Ag8In8S8SeTe7 [Pm] by ML-r2SCAN+rVV10 → high-frequency edge of the phonon DOS 333 cm-1